Calculated results with some random noise added

We ran approximate HSE06 on substitutional Cl on the O site and Ge substituting for Al side by side in α-Al2O3 and found that its neutral binding energy is 3.82 eV.
We ran approximate HSE06 on the Al_Sn-V_O complex in rutile SnO2 and found that its complex binding energy for total charge +1 is 1.39 eV.
We ran approximate HSE06 on the Cl_S-Na_Zn pair in zinc-blende ZnS (F-43m) and found that its binding energy evaluated at the valence band's top is 1.07 eV.
We ran approximate HSE06 on a Zr atom occupying a Hf site paired with a Cu atom at an interstitial site in monoclinic HfO2 and found that its energy gain upon Zr_Hf(0) + Cu_i(+2) → Zr_Hf–Cu_i(+2) is 0.02 eV.
We ran approximate HSE06 on La on Sr's site next to a vacancy of Sr in tetragonal SrTiO3 (I4/mcm) (remark: sensitive to the host's soft mode; the perfect host can distort, which the reference lacks; La_Sr–v_Sr(+1) has rearranged away from the named sites; the host may rearrange around La_Sr–v_Sr(+1); the host may rearrange around v_Sr(0)) and found that its binding energy of the pair in charge state +1 is 0.08 eV.
When a nearest-neighbor pair of a N atom occupying an O site and substitutional Li on the Ga sublattice in β-Ga2O3 is calculated with approximate HSE06, the binding energy (positive if they attract) (Li_Ga(-2) + N_O(-1) → Li_Ga–N_O(-3)) is -1.58 eV.
We ran approximate HSE06 on Ga on Hf's site next to Y on Zr's site in HfZrO4 (Pc) (an ordered alloy) (remark: the host may rearrange around Ga_Hf–Y_Zr(+2); the host may rearrange around Ga_Hf(+1); the host may rearrange around Y_Zr(+1)) and found that its complex binding energy for total charge +2 is 1.38 eV.
We ran approximate HSE06 on one B atom in place of a host Si atom as a nearest neighbour of P on the C sublattice in 4H-SiC (remark: B_Si–P_C(0) can rearrange into a lower defect) and found that its binding energy (positive if they attract) (between neutral defects) is 4.99 eV.
When Mg at an In site beside Cd substituting for In in zinc-blende InP (F-43m) is calculated with approximate HSE06, the binding energy associated with Cd_In(-1) + Mg_In(-1) + h⁺ → Cd_In–Mg_In(-1) is 0.12 eV.
When Cu substituting for Ga paired with Si in place of one Ga atom in zinc-blende GaAs (F-43m) is calculated with approximate HSE06, the Fermi-level-dependent binding energy at the valence band's top is 0.48 eV.
We ran approximate HSE06 on Mg on Ga's site next to Si on Ga's site in zinc-blende GaP (F-43m) and found that its binding energy (positive if they attract) (between neutral defects) is 2.97 eV.
We ran approximate HSE06 on an extra H atom between lattice sites and the Mg-on-Cu substitution side by side in cuprite Cu2O (remark: the host may rearrange around Mg_Cu–H_i(0)) and found that its charge-neutral pair binding energy is 2.33 eV.
We ran approximate HSE06 on Li at a Ga site paired with the N vacancy in wurtzite GaN (P63mc) and found that its binding energy (positive if they attract) (Li_Ga(0) + v_N(+1) → Li_Ga–v_N(+1)) is 3.01 eV.
When a complex of a single N atom replacing O and S occupying one O site at nearest-neighbour separation in α-quartz SiO2 is calculated with approximate HSE06 (remark: the host may rearrange around N_O–S_O(+3); N_O–S_O(+3) may not be converged; S_O(+2) may not be converged; the host may rearrange around S_O(+2)), the binding energy (positive if they attract) (N_O(+1) + S_O(+2) → N_O–S_O(+3)) is 1.43 eV.
When the Zr_Y-V_Y complex in bixbyite Y2O3 is calculated with approximate HSE06 (remark: the host may rearrange around Zr_Y–v_Y(+1)), the stabilization energy of the pair in Zr_Y(+1) + v_Y(0) → Zr_Y–v_Y(+1) is 0.39 eV.
When the O monovacancy as a nearest neighbour of Li on the Be sublattice in alpha-BeO is calculated with approximate HSE06, the binding energy (positive if they attract) (Li_Be(-1) + v_O(0) → Li_Be–v_O(-1)) is 0.61 eV.